A fitted model's guesses for real and hypothetical materials (not calculations).

| formula | space group | method | result |
|---|---|---|---|
| LiIn5Se4S4 | P-42m | ML-hybrid DFT (HSE06) | electronic dielectric constant 5.7 |
| Mg5TeO4 | P3m1 | ML-hybrid DFT (HSE06) | electronic dielectric constant 3.7 |
| Bi12ZrO20 | C2 | ML-r2SCAN+U and PBEsol+U | electronic dielectric constant 6.1 |
| Cs2Na4Co3F18 | P21 | ML-hybrid DFT (HSE06) | electronic dielectric constant 2.3 |
| Ta7NbSb7PO40 | Cm | ML-hybrid DFT (HSE06) | electronic dielectric constant 4.0 |
| ZnInScSe4 | P3 | ML-DFT (r2SCAN) | electronic dielectric constant 7.1 |
| Sr2SbF | Pmmn | ML-DFT (r2SCAN) | electronic dielectric constant 6.4 |
| Sb2O3 | P32 | ML-DFT (r2SCAN) | high-frequency dielectric constant ε∞ (r2SCAN) 4.5 |
| Sr2SiO4 | Pnma | ML-PBE0 | electronic dielectric constant 2.7 |
| BiMnTe2Br | C2/m | ML-hybrid DFT (HSE06) | electronic dielectric constant 10 |
| Cs3BiF7 | Cm | ML-DFT (r2SCAN) | electronic dielectric constant 2.4 |
| KCuUS3 | Cmcm | ML-hybrid DFT (HSE06) | electronic dielectric constant 5.3 |